According to ML-r²SCAN+rVV10 with HSE06 band edges, the TbHg(100)/ThSiO4(100) contact (remark: this method failed a lab check; 4f levels left out) has a φ_Bn of 1.41 eV.